# A fitted model's guesses for possibly hypothetical materials

According to ML-r²SCAN+rVV10, non-crystalline In12Te72Se16 (at.%) (remark: a learned potential made the glass) has a Young's modulus of 20.9 GPa. According to ML-r²SCAN+rVV10, amorphous Ti46Zr28Ta20Lu6 oxide (remark: a learned potential made the glass) has a Young's modulus of 119 GPa. According to ML-r²SCAN+rVV10, non-crystalline Ge49Si15Se36 (at.%) (remark: a learned potential made the glass) has a Young's modulus of 47.9 GPa. According to ML-r2SCAN, non-crystalline Mg42W17B41 (at.%) (remark: a learned potential made the glass; the modulus is about 15% above a fully relaxed glass's) has a Young's modulus of 104 GPa.